Estimates only: a machine-learned model predicted what each named method would give, and no value below is a calculation or measurement. Some random noise has been added.

Property: Eb for neutral pair from neutral constituents (energy cost of separating the pair); system: interstitial Au next to interstitial Co in diamond-cubic Ge (Fd-3m); estimated hybrid DFT (HSE06) value: 0.7 eV.
Based on estimated hybrid DFT (HSE06), the pair binding energy (neutral defects, energy released on pairing) for a pair made of niobium at the zinc position and phosphorus at the zinc position in zinc telluride (ZnTe) is estimated at about 1.3 eV.
The estimated DFT (r2SCAN) number for the best-site segregation energy of Al at an interstitial site where Ca5Ge3 (relaxed from COD 1525750) meets SiGe(100) (remark: an idealized interface) is -1.9 eV.
Turning to a nearest-neighbor Fᵢ–Znᵢ pair in zinc-blende SiGe (alloy in an ordered configuration), the estimated hybrid DFT (HSE06) pair binding energy (energy cost of separating the pair) for neutral defects amounts to about 0.9 eV.
For reference, the estimated hybrid DFT (HSE06) binding energy (separated minus paired, all defects neutral) for substitutional Te on the S site directly beside the Co adatom in WS2 monolayer is 0.08 eV.
The table lists the estimated DFT (r2SCAN) segregation energy per dopant atom for the N_i defect at the Sb/SiGe(110) interface (remark: an idealized interface) as -1.1 eV.
Checked the estimated r²SCAN+rVV10 interfacial work of separation for the NiAl(110)/TiB(101) (FeB type) boundary decorated with Zr at a dose of 2.9e14 cm^-2 (remark: this method has passed no lab check, and failed one on pairs that react) and got 2.9 J/m^2.
The estimated DFT (r2SCAN) value of the relaxed film-substrate work of separation for the Au(111)/IrO2(110) (rutile type) boundary decorated with an amount of P equivalent to 1.07 ML (remark: not checked against measurements) is 0.89 J/m^2.
Method: estimated DFT (r2SCAN); property: segregation energy (energy change on moving the dopant from inside the semiconductor to its most stable interface site); structure: an interstitial Nb atom in the interfacial region of Li/Si(111) (remark: an idealized interface); value: about -0.10 eV.
